Values estimated by a neural network for materials that may not exist (not first-principles results):

| formula | space group | case | functional | remark | result |
|---|---|---|---|---|---|
| 4H-SiC(0001)/Pt3Si interface | - | - | ML-r²SCAN with HSE06 band edges | this method failed a lab check | n-type SBH 1.88 eV |
| Hf3Ta in contact with a-Al2O3 | - | - | ML-r²SCAN | a learned potential made the glass | work of adhesion W_ad for rigid separation 3.98 J m-2 |
| PuIrB4 | Cmmm | (221) surface | ML-r²SCAN | - | E_vac − E_F 3.89 eV |
| two-layer Hf3Te2 | - | - | ML-r²SCAN+rVV10 | this method failed a lab check | interlayer separation energy 0.459 J m-2 |
| SnIr2S5 | No. 10 | - | ML-r²SCAN+rVV10 | - | estimated band gap 1.01 eV |
| Ta6BiTeI8Br6 | R3c | - | ML-r²SCAN+rVV10 | - | bulk modulus K 24.8 GPa |
| ZrV2GeH2O10 | No. 4 | - | ML-r²SCAN+rVV10 | - | bulk modulus K 50.6 GPa |
| Zr2RhPtCuSn2 | R3m | (10-14) surface | ML-r²SCAN | - | ionization potential 4.03 eV |
| ZrGeF6 | No. 13 | - | ML-r²SCAN+rVV10 | - | bulk modulus K 46.5 GPa |
| monolayer MoSe2 on HfSiS | - | - | ML-r²SCAN+rVV10 | - | work of adhesion W_adh for rigid separation 0.30 J m-2 |
| I4/mcm Ir3Si(001) on R-3m TlErS2(0001) | - | - | ML-r²SCAN+rVV10 with HSE06 band edges | this method failed a lab check; 4f levels left out | n-type SBH 1.32 eV |
| HgZnTe2 (010) surface | No. 31 | from the bulk band edges | ML-r²SCAN | - | ionization potential 5.04 eV |
| monolayer α-In2Se3 (octahedral In down) on Sb(0001) | - | - | ML-r²SCAN+rVV10 | - | work of adhesion W_adh for rigid separation 0.29 J m-2 |
| Sr6ScCr(AlO3)6 | No. 148 | - | ML-r²SCAN+U | without LO-TO splitting | ω_max(Γ) 903 cm⁻¹ |
| BaBS2 | No. 122 | Ba vacancy migration, ion charge: 1, path: the easiest | ML-r²SCAN on a learned potential's paths | - | migration energy 1.12 eV |
| Cr2Ni5Ga | C2/m | (40-3) surface | ML-r²SCAN | - | E_vac − E_F 4.79 eV |
| Pr2MnGaGe4Ru | No. 140 | V_Mn^{0}, at the Mn-rich extreme | ML-r²SCAN | - | formation enthalpy 0.74 eV |
| SiW in contact with a-ZrO2 | - | - | ML-r²SCAN | a learned potential made the glass; this method failed a lab check | effective gate work function φ_m,eff 4.05 eV |
| IrSi2 | No. 225 | interchange of one Ir atom and one Si atom, charge: 0 | ML-r²SCAN | - | close anti-site pair energy 2.21 eV |
| Cd0.375Mg0.625Se/GaAs0.125P0.0625Sb0.8125 on GaAs(001) | - | - | ML-HSE06 + spin-orbit coupling | this method failed a lab check | ΔE_v (first layer relative to the second layer) -2.11 eV |
| Fe(110)/1L-ZrNCl | - | - | ML-r²SCAN+rVV10 with HSE06 band edges | this method failed a lab check | n-type SBH 0.07 eV |
| non-crystalline Ge16Sb13Se61Si10 | - | - | an ML model of a learned potential | - | density ρ 4.24 g/cm^3 |
| Ni(001) on B-terminated TiB2(0001) (aluminium diboride type) | - | - | ML-r²SCAN+rVV10 | this method failed a lab check | work of separation (WoS) 5.51 J m-2 |
| a-Zr0.5Mg0.5O0.91N0.39/InGaAs2 | - | - | ML-r²SCAN with hybrid band edges | a learned potential made the glass; this method failed a lab check | ΔE_c (insulator minus the semiconductor) 2.08 eV |